{"formula": "BaV2F6", "sg": "P-31m", "xc": "ML-r2SCAN+U+rVV10", "shear modulus [GPa]": 17.1}
{"formula": "NbWSe4", "sg": "Pm", "xc": "ML-r2SCAN+D4", "shear modulus [GPa]": 30.1}